{"formula": "amorphous chromium-germanium-selenium (42 at.% Cr, 14 at.% Ge and 44 at.% Se)", "xc": "an ML model of a learned potential", "density ρ [g/cm3]": 4.30}
{"formula": "amorphous germanium-tellurium-selenium (29 at.% Ge, 45 at.% Te and 26 at.% Se)", "xc": "an ML model of a learned potential", "density ρ [g/cm3]": 4.85}
{"formula": "amorphous germanium-arsenic-antimony-selenium (11 at.% Ge, 5 at.% As, 31 at.% Sb and 53 at.% Se)", "xc": "an ML model of a learned potential", "density ρ [g/cm3]": 4.97}
{"formula": "amorphous germanium-arsenic-antimony-tellurium (11 at.% Ge, 13 at.% As, 16 at.% Sb and 60 at.% Te)", "xc": "an ML model of a learned potential", "density ρ [g/cm3]": 5.62}